Within ML-r²SCAN, the LaGe/AlN(000-1) interface is found to have an interface energy of 1.70 J/m². ZrMoO<sub>5</sub> (#129) was studied in ML-r²SCAN, where its conduction-band effective mass equals 0.84 mₑ. Iodine at the oxygen position (IO) in Ca<sub>5</sub>ZnO<sub>6</sub> (#12) was studied in ML-HSE (remark: further charges may be stable), where its (+/0) donor level above the valence band equals 4.73 eV. the Sb(0001)/rock salt-type TaC(001) interface was studied in ML-r2SCAN+rVV10 (remark: this method failed a lab check), where its work of interfacial separation per unit area equals 0.72 J/m². F<sub>12</sub>As (#148) was studied in ML-r2SCAN+rVV10, where its ΔH<sub>f</sub> equals -1.12 eV/atom. Within ML-r²SCAN, the (12-2) face of Li<sub>5</sub>Cu<sub>6</sub>Al (#10) is found to have a surface energy σ of 1.02 J/m². Within an ML model of the study of a defect (r2SCAN, against HSE06's band edges), fluorine in an interstitial position (F<sub>i</sub>) in Ge<sub>2</sub>SiO<sub>6</sub> (#136) (remark: further charges may be stable) is found to have a defect formation energy (DFE) with E<sub>F</sub> at the center of the band gap, under defect-favoring growth conditions of 5.82 eV. Within ML-r²SCAN, a-Si<sub>0.55</sub>Sr<sub>0.32</sub>Y<sub>0.13</sub>O<sub>1.02</sub>N<sub>0.397</sub> (remark: a learned potential made the glass) is found to have an estimated E<sub>g</sub> (with band tails) of 3.35 eV. Within ML-r2SCAN with HSE06 band edges, nickel at the titanium position (NiTi) in CaTi<sub>2</sub>O<sub>5</sub> (#55) (in the growth limit that most favours this defect) (remark: further charges may be stable) is found to have an E<sub>form</sub> (E<sub>F</sub> at midgap) of 1.17 eV. Within ML-HSE06 + spin-orbit coupling, In<sub>0.125</sub>Al<sub>0.875</sub>As<sub>0.25</sub>P<sub>0.75</sub>/InGaAs (In content 12.5%), (001) orientation, at the in-plane lattice constant of In<sub>0.1875</sub>Al<sub>0.8125</sub>P (remark: this method failed a lab check) is found to have a ΔE<sub>c</sub> (second layer relative to the first layer) of 0.09 eV. Within ML-r2SCAN+rVV10, a-La<sub>0.64</sub>Hf<sub>0.16</sub>Al<sub>0.12</sub>Si<sub>0.08</sub>O<sub>0.986</sub>N<sub>0.423</sub> (remark: a learned potential made the glass) is found to have an energy of formation from the elements of -2.97 eV/atom. MnSnTa<sub>2</sub>O<sub>8</sub> (#217) was studied in ML-r2SCAN+U, with HSE06's ε∞, where its static dielectric constant equals 36.8.